# Values estimated by a neural network

crystalline Hf₃Al deposited on a-HfO₂ by ML-DFT-r2SCAN (remark: a learned potential made the glass; this method failed a lab check) => WF_eff 3.6 eV
largely disordered AgZr deposited on a-ZrO₂ by ML-DFT-r2SCAN (remark: a learned potential made the glass; this method failed a lab check) => WF_eff 3.6 eV
crystalline Ta3VN4 on amorphous Al2O3 with 7 O/nm² between them by ML-DFT-r2SCAN (remark: a learned potential made the glass; this method failed a lab check) => WF_eff 5.7 eV
Cr3Ir on amorphous HfSiO4 by ML-DFT-r2SCAN (remark: a learned potential made the glass; this method failed a lab check) => WF_eff 4.4 eV